Output of a DFT surrogate for possibly hypothetical materials (not first-principles results).

Formula & Symmetry & System & Theory & Remark & Result \\
\hline
LiSc$_{4}$Al$_{3}$ & Im-3m & neutral aluminum vacancy defect, aluminum chemical potential at its upper limit & ML-r2SCAN & - & ΔE$_{f}$ 2.11 eV \\
HgHfCl$_{6}$ & R-3 & (21-34) surface plane & ML-r2SCAN & - & γ$_{surf}$ 0.12 J m-2 \\
TiAl-terminated Ti$_{3}$AlC(111)–Au(111) interface & - & - & ML-r2SCAN+rVV10 & this method failed a lab check & reversible work per unit area to separate the interface into two free surfaces 3.99 J m-2 \\
CaSiSe$_{3}$ & R-3 & - & ML-r2SCAN & - & ΔE$_{f}$ -1.13 eV/atom \\
Sr$_{3}$Si$_{2}$In$_{12}$ & Cmmm & (151) surface plane & ML-r2SCAN & - & γ$_{surf}$ 0.50 J m-2 \\
KPt4Zn2 & P4/mmm & Pt and K on each other's sites, charge: 0 & ML-r2SCAN & - & energy required to interchange two atoms on nearby lattice sites 2.74 eV \\
non-crystalline Si$_{21}$Ge$_{11}$Te$_{68}$ & - & - & ML-r2SCAN with HSE06's shift & a learned potential made the glass; this method failed a lab check & estimated Tauc gap 0.85 eV \\
P63/mmc Ru(0001) on I-42d SiO2(110) & - & - & ML-r2SCAN+rVV10 with HSE06 band edges & this method failed a lab check & n-type Schottky barrier height 3.49 eV \\
1L-antimonene/Nb(100) & - & - & ML-r2SCAN+rVV10 with HSE06 band edges & this method failed a lab check & n-type Schottky barrier height 1.17 eV \\
Pr$_{2}$Dy$_{4}$Ni$_{3}$O$_{12}$ & Cmce & - & ML-r2SCAN+U & - & ΔE$_{f}$ -3.12 eV/atom \\
Mg$_{5}$Cu$_{6}$Zn & Immm & (001) surface plane & ML-r2SCAN & - & γ$_{surf}$ 1.12 J m-2 \\
SrCaTe$_{2}$ & P3m1 & - & ML-r2SCAN+rVV10 & without LO-TO splitting & highest Γ-point phonon frequency 184 cm^-1 \\